Q: What does ML-r2SCAN+rVV10 give for a cubic ScB12(100)/hexagonal Si3N4(10-10) junction (remark: this method failed a lab check)?
A: The W_sep is 3.10 J/m².

Q: What does ML-r2SCAN+rVV10 give for a skutterudite CoSb3(110)/rhombohedral NiS(11-20) junction (remark: this method failed a lab check)?
A: The W_sep is 1.52 J/m².

Task: estimate the ML-r2SCAN+rVV10 result for a body-centered tetragonal In(101)/monoclinic Y2MoO6(100) junction (remark: this method failed a lab check).
Answer: W_sep 0.72 J/m²

Q: What does ML-r2SCAN+rVV10 give for Fm-3m La(110) on Pm-3m PrHg(100) (remark: this method failed a lab check)?
A: The W_sep is 1.94 J/m².

Q: What does ML-r2SCAN+rVV10 give for a hcp Lu(0001)/orthorhombic RuAs2(101) junction (remark: this method failed a lab check)?
A: The W_sep is 3.95 J/m².

Task: estimate the ML-r2SCAN+rVV10 result for a B1 NaI(100)/tetragonal ZnSnP2(110) junction (remark: this method failed a lab check).
Answer: W_sep 0.29 J/m²

Task: estimate the ML-r2SCAN+rVV10 result for a trigonal CaCd2Sb2(0001)/rhombohedral BaTiO3(11-20) junction (remark: this method failed a lab check).
Answer: W_sep 0.66 J/m²

Q: What does ML-r2SCAN+rVV10 give for I4/mmm NbPd3(112) on P63/mmc La(0001) (remark: this method failed a lab check)?
A: The W_sep is 3.18 J/m².

Q: What does ML-r2SCAN+rVV10 give for Pnna GeAsSe(001) on Fm-3m Cu(100), fit 3 (remark: this method failed a lab check)?
A: The W_sep is 1.21 J/m².

Task: estimate the ML-r2SCAN+rVV10 result for a hexagonal WN(10-12)/hexagonal LiO(10-10) junction (remark: this method failed a lab check).
Answer: W_sep 5.31 J/m²

Task: estimate the ML-r2SCAN+rVV10 result for a cubic CdS(110)/hcp Lu(10-10) junction (remark: this method failed a lab check).
Answer: W_sep 2.72 J/m²

Task: estimate the ML-r2SCAN+rVV10 result for a D88 Ti5Si3(10-10)/D03 LaMg3(111) junction (remark: this method failed a lab check).
Answer: W_sep 2.61 J/m²